Machine-learning estimates for real and hypothetical materials.

Compound; Space group; Method; E_vac − EF [eV]
AuZnTi₅C₃(211̄) surface; C2/c; ML-r2SCAN; 3.87
Ga₇Fe(110) surface; Fm3̄m; ML-r2SCAN; 4.26